Estimates, from a fitted model

compound | ML-estimated a-axis lattice constant [nm]
Ta0.75V0.25Fe1.1Sb (#216) is 0.634
Na3TeO4F (I4/mcm) is 0.799
LiMgCO3F (#188) is 0.4888
Ni2Hg5 (#127) is 0.782
PrPd2In (#225) is 0.5967
Sr3Nb6O11 (P-3m1) is 0.4197
TaTeSe (#164) is 0.3519
Sc4Sb3 (#220) is 0.934